# Output of a DFT surrogate for possibly hypothetical materials

According to ML-r²SCAN+rVV10, NaBr (100) covered by LaZn (110), coincidence cell 2 (remark: this method failed a lab check) has a work of separation of 0.39 J/m². At the ML-r²SCAN level, YBiV$_2$O$_8$ [I$\bar{4}$] shows an ε$_{inf}$ of 5.52.